Output of a DFT surrogate for known or invented materials (not calculations):

Sr$_4$Cu$_3$Pd$_6$Pt$_{15}$ (space group P$\bar{3}$m1) by ML-DFT (r2SCAN) → bulk modulus 160 GPa
RbErS$_2$ (10$\bar{1}$4)/t-ZrO$_2$ (100) by ML-r2SCAN+rVV10 with HSE06 band edges (remark: 4f levels left out) → valence offset (film less substrate) 2.04 eV
La2AgZn4Cu3 (space group P-4m2) by ML-DFT (r2SCAN) → plasma frequency 4.44 eV
(10$\bar{1}$4)-oriented P$_3$S$_3$F$_3$ surface (space group R$\bar{3}$) by ML-r2SCAN+rVV10 → surface energy 0.14 J/m²
KNa$_3$Au$_2$P$_2$ (space group Pm) by ML-DFT (r2SCAN) → bulk modulus 31.7 GPa
Al$_2$RuO$_5$ (space group P$\bar{1}$) by ML-r2SCANh → predicted band gap 1.50 eV
Te$_{0.66}$Al$_{0.26}$Zn$_{0.08}$O$_{1.79}$ glass by ML-r2SCAN with HSE06's shift (remark: a learned potential made the glass; this method failed a lab check) → predicted Tauc gap 3.77 eV
PrVSe$_4$ (space group Cmcm) by ML-DFT (r2SCAN) → hole mass 0.88 m_e
lead (111)/palladium monosilicide (011) by ML-r2SCAN+rVV10 (remark: this method failed a lab check) → work of separation 1.37 J/m²
(001)-oriented SrPd$_8$Zn$_4$ surface (space group I4/mmm) by ML-DFT (r2SCAN) → surface energy 1.32 J/m²
CaCo$_2$O$_4$ (space group Pnma), holmium substitutional on calcium by ML-DD-RSH-CAM (remark: further charges may be stable; 4f levels left out) → transition level above valence band (+1/0) 2.77 eV
Rh2Cu2Ag2Au (space group C2/m) by ML-DFT (r2SCAN) → formation energy 0.07 eV per atom